Machine-learning estimates, not calculations

Crystal, Theory, Remark, W_sep [J/m²]
CaWO4(112) covered by KI(110), estimated r²SCAN+rVV10, -, 0.37
Ru(0001)–HfO2(101) (tetragonal zirconia type) interface, estimated r²SCAN+rVV10, this method failed a lab check: a work of adhesion's change between two substrates, 1.68
Gd3BiO3(001) covered by Ru7B3(10-10), estimated r²SCAN+rVV10, this method failed a lab check: work of separation, 2.25
Fm-3m Fe3Si(100) on I4/mmm Sr2ZnN2(001), estimated r²SCAN+rVV10, this method failed a lab check: work of separation, 2.15
MnPd(001) covered by HfSiS(001), estimated r²SCAN+rVV10, -, 1.63
hexagonal ZnS(0001)A covered by Cu2SnTe3(101), estimated r²SCAN+rVV10, this method failed a lab check: work of separation, 0.64
Pnma ZrPtGe(001) on P63/mcm Sc5Ge3(0001), estimated r²SCAN+rVV10, -, 3.43
I4/mcm Cr5B3(112) on P63/mmc Nd(0001), estimated r²SCAN+rVV10, -, 3.55
Pm-3n Nb3Ge(111) on P4/nmm CuMnAs(100), estimated r²SCAN+rVV10, -, 3.16
ScNiBi(100) covered by KPrS2(10-14), estimated r²SCAN+rVV10, -, 1.18
AgAlSe2(110) covered by MgGeAs2(110), estimated r²SCAN+rVV10, -, 1.18
Pr2O2Te(103) covered by YbHg(110), estimated r²SCAN+rVV10, this method failed a lab check: work of separation, 1.17
NbRh3(100) covered by TiH2(101), estimated r²SCAN+rVV10, -, 3.92
ZnSnP2(110) covered by ZnGeAs2(110), estimated r²SCAN+rVV10, -, 1.81
OsAl2(110) covered by Sr2NI(10-14), estimated r²SCAN+rVV10, -, 1.16
SrNiF6(10-10) covered by Ag2GeS3(100), estimated r²SCAN+rVV10, -, 0.42
Ir(001) on Si-ended Mo3Si(110) (A15 structure), estimated r²SCAN+rVV10, "this method has passed no lab check, and failed one on pairs that react", 5.15
Co2AlSi2(11-20) covered by Pt(111), estimated r²SCAN+rVV10, -, 3.98
BaZnO2(0001) covered by Ba3Nb2O8(0001), estimated r²SCAN+rVV10, -, 1.18
LiCoO2(10-14) covered by NdOCl(001), estimated r²SCAN+rVV10, -, 0.49
P-421c Pd4Se(100) on Pna21 ZnGeN2(010), estimated r²SCAN+rVV10, this method failed a lab check: work of separation, 2.59
ThTe(110) covered by Nb3B4(001), estimated r²SCAN+rVV10, -, 2.77
cubic ZnS(110) covered by SrTa2O6(100), estimated r²SCAN+rVV10, -, 1
MoSe2(0001) covered by hexagonal La(0001), estimated r²SCAN+rVV10, this method failed a lab check: work of separation, 1.26